Rough figures, taken from calculations and perturbed at random

cubic Sc2O3 (space group Ia-3), complex of a H interstitial defect and a H interstitial defect (H_{i}–H_{i}) / approximate HSE06 / binding energy (H_{i}^{+1} + H_{i}^{+1} → (H_{i}-H_{i})^{+2}, positive = bound): 0.05 eV
beta-Si3N4, complex of a Si antisite on the N site and an O-for-N substitution (Si_{N}–O_{N}) / approximate HSE06 / binding energy (O_{N}^{+1} + Si_{N}^{-1} → (O_{N}-Si_{N})^{0}, positive = bound): 0.65 eV
4H-SiC (space group P63mc), B on C's site next to a vacancy of Si / approximate HSE06 (remark: B_C–v_Si can rearrange into a lower defect; v_Si can rearrange into a lower defect) / binding energy (B_{C}^{+1} + V_{Si}^{0} + 2 h⁺ → (B_{C}-V_{Si})^{+3}, positive = bound): 2.96 eV
α-quartz GeO2, complex of the Ge vacancy and a Hf-for-Ge substitution (V_{Ge}–Hf_{Ge}) / approximate HSE06 (remark: Hf_Ge–v_Ge(-2) can rearrange into a lower defect) / (−2/−1) thermodynamic transition level above the valence band edge: 4.53 eV
ferroelectric orthorhombic HfO2, complex of an Y-for-Hf substitution and a Sr-for-Hf substitution (Y_{Hf}–Sr_{Hf}) / approximate HSE06 (remark: the host may rearrange around Sr_Hf–Y_Hf(+1)) / (0/+1) thermodynamic transition level above the valence band edge: 0.54 eV
rutile SnO2 (space group P42/mnm), Sb on Sn's site next to Zn on Sn's site / approximate HSE06 / binding energy (neutral defects, positive = bound): 3 eV
corundum (Al2O3), complex of the O vacancy and a Mg-for-Al substitution (V_{O}–Mg_{Al}) / approximate HSE06 / binding energy (neutral defects, positive = bound): 4.12 eV
Si, complex of a C interstitial defect and substitutional Ga (C_{i}–Ga_{Si}) / approximate HSE06 (remark: the host may rearrange around Ga_Si–C_i(+1)) / binding energy (p-type limit, EF = Ev, positive = bound): 1.48 eV